Calculated results with some random noise added

α-Al2O3, single Ga atom replacing Al in the first coordination shell of the O_i defect by approximate HSE06 (remark: the host may rearrange around Ga_Al–O_i(+2)) -> charge transition level (+2/+1) below the conduction band minimum 7.36 eV
α-quartz SiO2 (P3221), O vacancy as a nearest neighbour of a single S atom replacing O by approximate HSE06 (remark: S_O–v_O(-2) has rearranged away from the named sites; the host may rearrange around S_O–v_O(-2)) -> transition level below conduction band (-1/-2) 0.12 eV
ferroelectric orthorhombic HfO2, nitrogen substituting for oxygen by approximate HSE06 (remark: the host may rearrange around N_O(+7); N_O(+7) may not be converged; the host may rearrange around N_O(+5); N_O(+5) may not be converged) -> +7/+5 transition level relative to the CBM (downward) 5.27 eV